Estimated by a model fitted to DFT

Calculations on Cmc21 Ca3Ti2O7(100) on P63/mmc CuScO2(11-20) with ML-estimated r²SCAN+rVV10 yield a work of separation of 1.59 J/m². Calculations on a V (110) coating on In2O3 (01−12) (corundum structure) with ML-estimated r²SCAN+rVV10 (remark: this method failed a lab check: a work of adhesion's change between two substrates) yield a work of separation of 4.11 J/m².